crystal, functional, remark, result
Pnma Sr3SiO(100) on I4/mmm Ca4Sb2O(001), ML-r2SCAN+rVV10 with HSE06 band edges, -, valence offset (film less substrate) 1.22 eV
"Ga0.125In0.875As/In0.3125Al0.25Ga0.4375As, (110) orientation, at the in-plane lattice constant of InP", ML-HSE06 + SOC, this method failed a lab check, hole barrier from the first layer into the second 0.22 eV